Ce(001) on ZnO(10−10) (wurtzite structure) by ML-r2SCAN+rVV10 (remark: this method failed a lab check) -> work of separation 2.38 J/m²